Values estimated by a neural network (not simulated directly):

When a (20$\bar{2}$1) slab of Y$_4$Sc$_4$Zn$_3$Pd$_3$Rh$_2$ (P6$_3$/mmc) is calculated with an ML model of the study of adsorption in HSE06+D4 (starting from r²SCAN's structures), the adsorption energy of H by HSE06+D4 is -1.10 eV.
When a (100) slab of SrAl$_2$As$_2$ (P2/m) is calculated with ML-RPBE, the adsorption energy of C by RPBE is 3.92 eV.
When a (010) slab of PtRu (Cmcm) is calculated with ML-RPBE, the adsorption energy of H by RPBE is -0.31 eV.
We ran ML-r2SCAN meta-GGA on the (113) surface of Ti3Cu2ZnN6 (P4/mmm) and found that its adsorption energy of H by r2SCAN is -1.09 eV.
We ran ML-RPBE on a (110) slab of Fe$_5$AlB$_2$ (I4/mcm) and found that its adsorption energy of O by RPBE is -1.03 eV.
We ran an ML model of the study of adsorption in HSE06 (starting from r²SCAN's structures) on a (102) slab of CdIn$_2$Te$_4$ (cadmium indium telluride) (I$\bar{4}$) and found that its adsorption energy of CH3 by HSE06 is 1.13 eV.
We ran an ML model of the study of adsorption in HSE06 (starting from r²SCAN's structures) on a (001) slab of MoLu$_6$Al$_5$ (Immm) and found that its adsorption energy of CO by HSE06 is -2.81 eV.
We ran an ML model of the study of adsorption in HSE06 (starting from r²SCAN's structures) on the (11-2) surface of CaV3O8 (C2/m) and found that its adsorption energy of OH by HSE06 is 0.85 eV.
We ran ML-BEEF-vdW, on RPBE's structures on a (115) slab of FeCo$_2$Ir$_2$ (P4/mmm) and found that its adsorption energy of H by BEEF-vdW is -0.46 eV.
We ran ML-RPBE on a (111) slab of TiPd$_2$Bi (P4/mmm) and found that its adsorption energy of H by RPBE is -0.19 eV.
We ran an ML model of the study of adsorption in HSE06 (starting from r²SCAN's structures) on a (110) slab of Ta$_3$Si (P4$_2$/n) and found that its adsorption energy of O by HSE06 is -2.10 eV.
We ran an ML model of the study of adsorption in HSE06 (starting from r²SCAN's structures) on a (11$\bar{2}$3) slab of Mg$_3$MoS$_6$ (R3) and found that its adsorption energy of O by HSE06 is 1.35 eV.
When a (51$\bar{1}$) slab of Zr$_2$Bi (C2/m) is calculated with ML-BEEF-vdW, on RPBE's structures, the adsorption energy of Cl by BEEF-vdW is -2.54 eV.
When the (20-23) surface of W3Mo2N6 (P63/mcm) is calculated with ML-RPBE, the adsorption energy of H by RPBE is -0.79 eV.
When a (010) slab of SrCu$_4$Ag (Cmmm) is calculated with ML-RPBE, the adsorption energy of O by RPBE is -0.77 eV.
We ran ML-RPBE on a (100) slab of CsKMg$_{10}$In$_2$O$_{14}$ (P$\bar{1}$) and found that its adsorption energy of O by RPBE is 2.74 eV.
We ran ML-RPBE on the (100) surface of Sc2TiN2 (P21/m) and found that its adsorption energy of O by RPBE is -3.25 eV.
When the (10-1) surface of GeO2 (P-1) is calculated with an ML model of the study of adsorption in HSE06+D4 (starting from r²SCAN's structures), the adsorption energy of F by HSE06+D4 is 1.75 eV.
When a (111) slab of Ba$_2$CuO$_3$ (Pnma) is calculated with an ML model of the study of adsorption in HSE06 (starting from r²SCAN's structures), the adsorption energy of H by HSE06 is -1.27 eV.
When a (111) slab of Ti$_2$MoN$_4$ (Cm) is calculated with an ML model of the study of adsorption in HSE06+D4 (starting from r²SCAN's structures), the adsorption energy of O by HSE06+D4 is -0.21 eV.
When the (20-1) surface of Co3Al3Si2As (C2) is calculated with ML-RPBE, the adsorption energy of H by RPBE is -0.36 eV.
When a (111) slab of Hf$_2$ReMo (Fm$\bar{3}$m) is calculated with ML-RPBE, the adsorption energy of OH by RPBE is -1.63 eV.
When the (010) surface of Y2CoCuAl4 (Amm2) is calculated with ML-r2SCAN meta-GGA, the adsorption energy of H2O by r2SCAN is -1.10 eV.
When a (111) slab of Ni$_2$CoS$_4$ (Fd$\bar{3}$m) is calculated with an ML model of the study of adsorption in HSE06 (starting from r²SCAN's structures), the adsorption energy of O by HSE06 is 1.56 eV.
When a (001) slab of CaPd$_4$In (P4/mmm) is calculated with ML-RPBE, the adsorption energy of OOH by RPBE is 2.77 eV.
When a (116) slab of Ca$_2$IrO$_4$ (I4$_1$/acd) is calculated with ML-RPBE, the adsorption energy of Cl by RPBE is -1.14 eV.
When the (110) surface of MoRh6Pt (P4/mmm) is calculated with ML-RPBE, the adsorption energy of H by RPBE is -0.48 eV.
We ran ML-r2SCAN meta-GGA on the (11-23) surface of Hf3N (R-3c) and found that its adsorption energy of NH3 by r2SCAN is -1.57 eV.
When a (201) slab of Ca$_5$Al$_4$Sn$_9$Pd$_9$Pt (C2/m) is calculated with ML-r2SCAN meta-GGA, the adsorption energy of HCOO by r2SCAN is -2.89 eV.
We ran ML-BEEF-vdW, on RPBE's structures on the (110) surface of Y3ScAlFeIr2 (P2/m) and found that its adsorption energy of S by BEEF-vdW is -3.07 eV.
When a (101) slab of Ir$_2$Si$_3$ (Pnma) is calculated with ML-RPBE, the adsorption energy of H by RPBE is -0.50 eV.
When a (111) slab of BiAlO$_3$ (P2$_1$/c) is calculated with ML-r2SCAN meta-GGA, the adsorption energy of H by r2SCAN is 0.21 eV.